Surrogate-model predictions

[surrogate r2SCAN+rVV10] platinum(001)/anti-anatase-structured dimolybdenum nitride (100) (remark: this method has passed no lab check, and failed one on pairs that react): work of separation = 4.28 J/m²